This thesis concerns AgCeSi2, which has an ML-estimated Debye temperature θ_D of 325 K.

- Tm0.43Dy0.57Al2: ML-estimated Debye θ ~ 386 K

Specification: ML-estimated Debye temperature Θ_D of AlCo6W6, 396 K

Here, TmC0.3Ir0.7Ge has an ML-estimated Debye temperature Θ_D of 281 K.